ML estimates for possibly hypothetical materials.

I41md NbAs(001) on Fm-3m KCl(100) by ML-r2SCAN+rVV10 (remark: this method failed a lab check) => work of separation 0.53 J/m²
orthorhombic TlF(100) covered by hexagonal Ta$_{4}$AlC$_{3}$(0001) by ML-r2SCAN+rVV10 (remark: this method failed a lab check) => work of separation 0.96 J/m²
cubic CaO(100) covered by monoclinic HfTe$_{3}$(001) by ML-r2SCAN+rVV10 (remark: this method failed a lab check) => work of separation 0.38 J/m²
hexagonal Mg(0001) covered by cubic InSb(110) by ML-r2SCAN+rVV10 (remark: this method failed a lab check) => work of separation 0.92 J/m²
Fd-3m MgCu2(110) on Imma Zn2SnO4(101) [spinel (111)] by ML-r2SCAN+rVV10 (remark: this method failed a lab check) => work of separation 2.45 J/m²
hexagonal V$_{2}$AlC(0001) covered by cubic Mg$_{2}$Ge(111) by ML-r2SCAN+rVV10 (remark: this method failed a lab check) => work of separation 2.37 J/m²
α-CdP$_{2}$(100) covered by NiAs-type RhTe(10$\bar{1}$1) by ML-r2SCAN+rVV10 (remark: this method failed a lab check) => work of separation 1.03 J/m²
orthorhombic MgB$_{7}$(010) covered by cubic LiCl(100) by ML-r2SCAN+rVV10 (remark: this method failed a lab check) => work of separation 0.56 J/m²
hexagonal CrSb(0001) covered by orthorhombic Nb$_{5}$B$_{6}$(010) by ML-r2SCAN+rVV10 (remark: this method failed a lab check) => work of separation 3.73 J/m²
cubic GaAs(100) covered by trirutile Bi$_{2}$MgO$_{6}$(110), fit 2 by ML-r2SCAN+rVV10 (remark: this method failed a lab check) => work of separation 2.93 J/m²
Fd-3m ScNi2(111) on P63/mmc MoTe2(0001) by ML-r2SCAN+rVV10 (remark: this method failed a lab check) => work of separation 1.41 J/m²
cubic Li$_{3}$Sb(110) covered by cubic LiCl(100) by ML-r2SCAN+rVV10 (remark: this method failed a lab check) => work of separation 0.32 J/m²
rhombohedral Zr$_{3}$O(10$\bar{1}$1) covered by C15 PrMg$_{2}$(111) by ML-r2SCAN+rVV10 (remark: this method failed a lab check) => work of separation 2.30 J/m²
cubic Si(110) covered by trigonal BaMg$_{2}$As$_{2}$(0001) by ML-r2SCAN+rVV10 (remark: this method failed a lab check) => work of separation 1.16 J/m²
R-3m Ti5Al2C3(0001) on F-43m InP(111)A, fit 3 by ML-r2SCAN+rVV10 (remark: this method failed a lab check) => work of separation 3.37 J/m²
rhombohedral GeTe(11$\bar{2}$0) covered by monoclinic YNbO$_{4}$(22$\bar{1}$) by ML-r2SCAN+rVV10 (remark: this method failed a lab check) => work of separation 0.61 J/m²
stannite Ag$_{2}$ZnSnS$_{4}$(103) covered by cubic GaP(100) by ML-r2SCAN+rVV10 (remark: this method failed a lab check) => work of separation 1.87 J/m²
Fd-3m Lu2Ti2O7(100) on P42/mnm MgSb2O6(001), fit 3 by ML-r2SCAN+rVV10 (remark: this method failed a lab check) => work of separation 1.98 J/m²
tetragonal InGaSb$_{2}$(100) [zincblende (110)] covered by tetragonal Ga$_{2}$AsP(100) [zincblende (110)], fit 2 by ML-r2SCAN+rVV10 (remark: this method failed a lab check) => work of separation 0.72 J/m²
hexagonal MoTe$_{2}$(0001) covered by C-type Lu$_{2}$O$_{3}$(100) by ML-r2SCAN+rVV10 (remark: this method failed a lab check) => work of separation 0.51 J/m²
Fm-3m HfO2(110) on Fm-3m Cs2ZrCl6(111) by ML-r2SCAN+rVV10 (remark: this method failed a lab check) => work of separation 0.44 J/m²
α-W(110) covered by antiperovskite Ti$_{3}$AlC(100) by ML-r2SCAN+rVV10 (remark: this method failed a lab check) => work of separation 4.62 J/m²
tetragonal NbO$_{2}$(100) covered by cubic SrF$_{2}$(110) by ML-r2SCAN+rVV10 (remark: this method failed a lab check) => work of separation 0.74 J/m²
trigonal BaMg$_{2}$Sb$_{2}$(0001) covered by cubic BaO(100) by ML-r2SCAN+rVV10 (remark: this method failed a lab check) => work of separation 1.04 J/m²